Estimated by a model fitted to DFT

Q: What does ML-hybrid DFT (HSE06) give for a vacancy of Si next to interstitial Cu in 4H-SiC (space group P63mc) (remark: shallow levels aren't counted)?
A: The trap level Et − Ev (−2/−3) is 2.92 eV.

Task: estimate the ML-estimated hybrid DFT (HSE06) result for the N_O-Mg_Zr associate in HfZrO₄ (space group Pc, No. 7) (ordered alloy phase) (remark: shallow levels aren't counted).
Answer: trap level Et − Ev (+1/0) 2.3 eV

Task: estimate the ML-estimated hybrid DFT (HSE06) result for the Se_O-Sc_Hf associate in monoclinic HfO₂ (remark: shallow levels aren't counted).
Answer: trap level Et − Ev (+3/+1) 1.48 eV

Q: What does ML-estimated hybrid DFT (HSE06) give for the W_Mo-Ga_Mo associate in 2H-MoS₂ (space group P6₃/mmc, No. 194) (remark: shallow levels aren't counted)?
A: The trap level Et − Ev (0/−1) is 0.18 eV.

Task: estimate the ML-predicted hybrid DFT (HSE06) result for Ag on Ga's site next to C on O's site in beta-Ga2O3 (space group C2/m) (remark: shallow levels aren't counted).
Answer: trap level Et − Ev (0/−1) 3.4 eV

Q: What does ML-hybrid DFT (HSE06) give for the C_O-Be_Al associate in alpha-Al₂O₃ (remark: shallow levels aren't counted)?
A: The trap level Et − Ev (−2/−3) is 5.41 eV.

Q: What does surrogate hybrid DFT (HSE06) give for the Nᵢ-Ge_In associate in InGaZnO₄ (space group P2/m, No. 10) (ordered alloy phase) (remark: shallow levels aren't counted)?
A: The trap level Et − Ev (+1/0) is 1.83 eV.

Task: estimate the surrogate hybrid DFT (HSE06) result for the P_Si-In_Si associate in Si₂N₂O (space group Cmc2₁, No. 36) (remark: shallow levels aren't counted).
Answer: trap level Et − Ev (0/−2) 5.27 eV